Learned estimates of DFT results (not calculations).

With ML-HSE06+SOC, we obtain for an InGaAs (In fraction 0.5)/InAs heterostructure, pseudomorphic on GaSb(001) (remark: this method failed a lab check) a conduction band lineup (InAs measured from In<sub>0.5</sub>Ga<sub>0.5</sub>As) of -0.1 eV. With ML-HSE06+SOC, we obtain for a SiGe (Ge fraction 0.875)/Si<sub>0.875</sub>Ge<sub>0.0625</sub>Sn<sub>0.0625</sub> heterostructure, pseudomorphic on Si<sub>0.5</sub>Ge<sub>0.5</sub>(001) (remark: this method failed a lab check) a conduction band lineup (Si<sub>0.875</sub>Ge<sub>0.0625</sub>Sn<sub>0.0625</sub> measured from Si<sub>0.125</sub>Ge<sub>0.875</sub>) of -0.4 eV. Calculations on a ZnSe/GaAsP (P fraction 0.1875) heterostructure, pseudomorphic on In<sub>0.375</sub>Al<sub>0.625</sub>As(001) with ML-HSE06+SOC (remark: this method failed a lab check) yield a conduction band lineup (GaAs<sub>0.8125</sub>P<sub>0.1875</sub> measured from ZnSe) of -0.2 eV. Calculations on a Hg<sub>0.1875</sub>Zn<sub>0.25</sub>Cd<sub>0.4375</sub>Mg<sub>0.125</sub>Te/CdTe heterostructure, pseudomorphic on CdTe(001) with ML-HSE06+SOC (remark: this method failed a lab check) yield a conduction band lineup (CdTe measured from Hg<sub>0.1875</sub>Zn<sub>0.25</sub>Cd<sub>0.4375</sub>Mg<sub>0.125</sub>Te) of 0.1 eV. Calculations on an In<sub>0.625</sub>Al<sub>0.375</sub>As<sub>0.5625</sub>Sb<sub>0.4375</sub>/AlGaSb (Al fraction 0.5) heterostructure, pseudomorphic on GaSb(110) with ML-HSE06+SOC (remark: this method failed a lab check) yield a conduction band lineup (Al<sub>0.5</sub>Ga<sub>0.5</sub>Sb measured from In<sub>0.625</sub>Al<sub>0.375</sub>As<sub>0.5625</sub>Sb<sub>0.4375</sub>) of 0.6 eV. With ML-HSE06+SOC, we obtain for a GaAs/In<sub>0.875</sub>Ga<sub>0.125</sub>As<sub>0.5625</sub>P<sub>0.4375</sub> heterostructure, pseudomorphic on GaAs(001) (remark: this method failed a lab check) a conduction band lineup (In<sub>0.875</sub>Ga<sub>0.125</sub>As<sub>0.5625</sub>P<sub>0.4375</sub> measured from GaAs) of -0.4 eV. Calculations on an In<sub>0.6875</sub>Al<sub>0.3125</sub>As<sub>0.875</sub>P<sub>0.125</sub>/GaAsSb (Sb fraction 0.4375) heterostructure, pseudomorphic on GaP(001) with ML-HSE06+SOC (remark: this method failed a lab check) yield a conduction band lineup (GaAs<sub>0.5625</sub>Sb<sub>0.4375</sub> measured from In<sub>0.6875</sub>Al<sub>0.3125</sub>As<sub>0.875</sub>P<sub>0.125</sub>) of 0.3 eV. Calculations on an In<sub>0.8125</sub>Ga<sub>0.1875</sub>As<sub>0.5</sub>P<sub>0.5</sub>/InP heterostructure, pseudomorphic on InP(110) with ML-HSE06+SOC (remark: this method failed a lab check) yield a conduction band lineup (InP measured from In<sub>0.8125</sub>Ga<sub>0.1875</sub>As<sub>0.5</sub>P<sub>0.5</sub>) of 0.2 eV. Calculations on a GaAsSb (Sb fraction 0.5)/GaAsP (P fraction 0.4375) heterostructure, pseudomorphic on GaAs<sub>0.5625</sub>P<sub>0.4375</sub>(001) with ML-HSE06+SOC (remark: this method failed a lab check) yield a conduction band lineup (GaAs<sub>0.5625</sub>P<sub>0.4375</sub> measured from GaAs<sub>0.5</sub>Sb<sub>0.5</sub>) of 0.2 eV. With ML-HSE06+SOC, we obtain for an In<sub>0.4375</sub>Ga<sub>0.5625</sub>As<sub>0.25</sub>P<sub>0.75</sub>/HgCdSe (Hg fraction 0.1875) heterostructure, pseudomorphic on GaSb(110) (remark: this method failed a lab check) a conduction band lineup (Hg<sub>0.1875</sub>Cd<sub>0.8125</sub>Se measured from In<sub>0.4375</sub>Ga<sub>0.5625</sub>As<sub>0.25</sub>P<sub>0.75</sub>) of 0.0 eV. Calculations on an In<sub>0.0625</sub>Al<sub>0.9375</sub>As<sub>0.25</sub>P<sub>0.75</sub>/AlGaAs (Al fraction 0.75) heterostructure, pseudomorphic on Al<sub>0.4375</sub>Ga<sub>0.5625</sub>As(001) with ML-HSE06+SOC (remark: this method failed a lab check) yield a conduction band lineup (Al<sub>0.75</sub>Ga<sub>0.25</sub>As measured from In<sub>0.0625</sub>Al<sub>0.9375</sub>As<sub>0.25</sub>P<sub>0.75</sub>) of 0.4 eV. With ML-HSE06+SOC, we obtain for GaAs0.1875P0.8125/In0.0625Ga0.9375Sb on GaAs(001) (remark: this method failed a lab check) a conduction band lineup (In<sub>0.0625</sub>Ga<sub>0.9375</sub>Sb measured from GaAs<sub>0.1875</sub>P<sub>0.8125</sub>) of 0.0 eV. With ML-HSE06+SOC, we obtain for Zn0.625Cd0.375Te/Zn0.75Mg0.25Te on In0.25Al0.75Sb(001) (remark: this method failed a lab check) a conduction band lineup (Zn<sub>0.75</sub>Mg<sub>0.25</sub>Te measured from Zn<sub>0.625</sub>Cd<sub>0.375</sub>Te) of 0.3 eV. Calculations on an In<sub>0.8125</sub>Al<sub>0.1875</sub>As<sub>0.625</sub>P<sub>0.375</sub>/Al<sub>0.0625</sub>Ga<sub>0.9375</sub>As<sub>0.25</sub>Sb<sub>0.75</sub> heterostructure, pseudomorphic on GaAs(001) with ML-HSE06+SOC (remark: this method failed a lab check) yield a conduction band lineup (Al<sub>0.0625</sub>Ga<sub>0.9375</sub>As<sub>0.25</sub>Sb<sub>0.75</sub> measured from In<sub>0.8125</sub>Al<sub>0.1875</sub>As<sub>0.625</sub>P<sub>0.375</sub>) of 0.4 eV. With ML-HSE06+SOC, we obtain for a GaAs/ZnMgS (Zn fraction 0.1875) heterostructure, pseudomorphic on Ge(110) (remark: this method failed a lab check) a conduction band lineup (Zn<sub>0.1875</sub>Mg<sub>0.8125</sub>S measured from GaAs) of 0.4 eV. With ML-HSE06+SOC, we obtain for an InGaAs (In fraction 0.125)/GaAsSb (Sb fraction 0.5) heterostructure, pseudomorphic on GaAs(001) (remark: this method failed a lab check) a conduction band lineup (GaAs<sub>0.5</sub>Sb<sub>0.5</sub> measured from In<sub>0.125</sub>Ga<sub>0.875</sub>As) of 0.3 eV. With ML-HSE06+SOC, we obtain for a GaAsSb (Sb fraction 0.75)/Zn<sub>0.9375</sub>Mg<sub>0.0625</sub>Se<sub>0.1875</sub>Te<sub>0.8125</sub> heterostructure, pseudomorphic on Zn<sub>0.125</sub>Cd<sub>0.875</sub>Te(001) (remark: this method failed a lab check) a conduction band lineup (Zn<sub>0.9375</sub>Mg<sub>0.0625</sub>Se<sub>0.1875</sub>Te<sub>0.8125</sub> measured from GaAs<sub>0.25</sub>Sb<sub>0.75</sub>) of 0.8 eV. With ML-HSE06+SOC, we obtain for a ZnSTe (Te fraction 0.375)/Ge heterostructure, pseudomorphic on Si<sub>0.875</sub>Ge<sub>0.125</sub>(001) (remark: this method failed a lab check) a conduction band lineup (Ge measured from ZnS<sub>0.625</sub>Te<sub>0.375</sub>) of -0.1 eV. Calculations on a SiGe (Ge fraction 0.78125)/SiSn (Sn fraction 0.03125) heterostructure, pseudomorphic on Si<sub>0.3125</sub>Ge<sub>0.6875</sub>(001) with ML-HSE06+SOC (remark: this method failed a lab check) yield a conduction band lineup (Si<sub>0.96875</sub>Sn<sub>0.03125</sub> measured from Si<sub>0.21875</sub>Ge<sub>0.78125</sub>) of -0.6 eV. Calculations on an In<sub>0.5625</sub>Al<sub>0.4375</sub>As<sub>0.875</sub>Sb<sub>0.125</sub>/InAs heterostructure, pseudomorphic on InP(001) with ML-HSE06+SOC (remark: this method failed a lab check) yield a conduction band lineup (InAs measured from In<sub>0.5625</sub>Al<sub>0.4375</sub>As<sub>0.875</sub>Sb<sub>0.125</sub>) of -0.6 eV. Calculations on In0.3125Al0.375Ga0.3125As/In0.6875Ga0.3125As on In0.47Al0.53As(110) with ML-HSE06+SOC (remark: this method failed a lab check) yield a conduction band lineup (In<sub>0.6875</sub>Ga<sub>0.3125</sub>As measured from In<sub>0.3125</sub>Al<sub>0.375</sub>Ga<sub>0.3125</sub>As) of -0.4 eV. With ML-HSE06+SOC, we obtain for an InAlAs (In fraction 0.5625)/GaSb heterostructure, pseudomorphic on GaSb(001) (remark: this method failed a lab check) a conduction band lineup (GaSb measured from In<sub>0.5625</sub>Al<sub>0.4375</sub>As) of 0.4 eV. With ML-HSE06+SOC, we obtain for an In<sub>0.1875</sub>Ga<sub>0.8125</sub>As<sub>0.75</sub>P<sub>0.25</sub>/InAlAs (In fraction 0.125) heterostructure, pseudomorphic on GaAs(001) (remark: this method failed a lab check) a conduction band lineup (In<sub>0.125</sub>Al<sub>0.875</sub>As measured from In<sub>0.1875</sub>Ga<sub>0.8125</sub>As<sub>0.75</sub>P<sub>0.25</sub>) of 0.2 eV. With ML-HSE06+SOC, we obtain for a GaAsSb (Sb fraction 0.375)/InAlP (In fraction 0.875) heterostructure, pseudomorphic on InP(001) (remark: this method failed a lab check) a conduction band lineup (In<sub>0.875</sub>Al<sub>0.125</sub>P measured from GaAs<sub>0.625</sub>Sb<sub>0.375</sub>) of 0.1 eV. With ML-HSE06+SOC, we obtain for MgS0.1875Se0.8125/Hg0.5625Mg0.4375S on Zn0.4375Mg0.5625Se(001) (remark: this method failed a lab check) a conduction band lineup (Hg<sub>0.5625</sub>Mg<sub>0.4375</sub>S measured from MgS<sub>0.1875</sub>Se<sub>0.8125</sub>) of -1.4 eV. With ML-HSE06+SOC, we obtain for an InAlP (In fraction 0.0625)/AlAsP (P fraction 0.5) heterostructure, pseudomorphic on GaAs(001) (remark: this method failed a lab check) a conduction band lineup (AlAs<sub>0.5</sub>P<sub>0.5</sub> measured from In<sub>0.0625</sub>Al<sub>0.9375</sub>P) of 0.1 eV. Calculations on a ZnSSe (Se fraction 0.9375)/ZnSTe (Te fraction 0.375) heterostructure, pseudomorphic on InP(001) with ML-HSE06+SOC (remark: this method failed a lab check) yield a conduction band lineup (ZnS<sub>0.625</sub>Te<sub>0.375</sub> measured from ZnS<sub>0.0625</sub>Se<sub>0.9375</sub>) of 0.2 eV. With ML-HSE06+SOC, we obtain for an AlGaAs (Al fraction 0.875)/InAsP (P fraction 0.625) heterostructure, pseudomorphic on GaAs(001) (remark: this method failed a lab check) a conduction band lineup (InAs<sub>0.375</sub>P<sub>0.625</sub> measured from Al<sub>0.875</sub>Ga<sub>0.125</sub>As) of -0.5 eV. With ML-HSE06+SOC, we obtain for an In<sub>0.125</sub>Ga<sub>0.875</sub>As<sub>0.5625</sub>P<sub>0.4375</sub>/AlGaAs (Al fraction 0.4375) heterostructure, pseudomorphic on GaAs(001) (remark: this method failed a lab check) a conduction band lineup (Al<sub>0.4375</sub>Ga<sub>0.5625</sub>As measured from In<sub>0.125</sub>Ga<sub>0.875</sub>As<sub>0.5625</sub>P<sub>0.4375</sub>) of 0.3 eV. Calculations on an AlGaSb (Al fraction 0.5625)/CdMgS (Cd fraction 0.8125) heterostructure, pseudomorphic on GaSb(110) with ML-HSE06+SOC (remark: this method failed a lab check) yield a conduction band lineup (Cd<sub>0.8125</sub>Mg<sub>0.1875</sub>S measured from Al<sub>0.5625</sub>Ga<sub>0.4375</sub>Sb) of -1.0 eV. With ML-HSE06+SOC, we obtain for an AlAsP (P fraction 0.25)/Al<sub>0.6875</sub>Ga<sub>0.3125</sub>As<sub>0.125</sub>Sb<sub>0.875</sub> heterostructure, pseudomorphic on GaSb(001) (remark: this method failed a lab check) a conduction band lineup (Al<sub>0.6875</sub>Ga<sub>0.3125</sub>As<sub>0.125</sub>Sb<sub>0.875</sub> measured from AlAs<sub>0.75</sub>P<sub>0.25</sub>) of 0.8 eV. With ML-HSE06+SOC, we obtain for an InGaAs (In fraction 0.9375)/Zn<sub>0.125</sub>Mg<sub>0.875</sub>S<sub>0.375</sub>Te<sub>0.625</sub> heterostructure, pseudomorphic on InP(001) (remark: this method failed a lab check) a conduction band lineup (Zn<sub>0.125</sub>Mg<sub>0.875</sub>S<sub>0.375</sub>Te<sub>0.625</sub> measured from In<sub>0.9375</sub>Ga<sub>0.0625</sub>As) of 1.4 eV.